Approximate values: calculated results with some random noise added.

Within approximate r²SCAN, the solute segregation energy at the strongest trapping site for Ir in Au at 700 K comes to about 0.15 eV.
Property: solute segregation energy at the strongest trapping site; system: Ti alloyed with Ni (T = 550 K); approximate r²SCAN value: -1.21 eV.
The solute segregation energy at the strongest trapping site that approximate r²SCAN assigns to Pt in Pd at 500 K is about 0.05 eV.
Entry for Ta alloyed with H (T = 500 K): approximate r²SCAN solute segregation energy at the strongest trapping site = about -0.02 eV.
According to approximate r²SCAN, the solute segregation energy at the strongest trapping site for Ni alloyed with Cu (T = 600 K) equals about -0.3 eV.
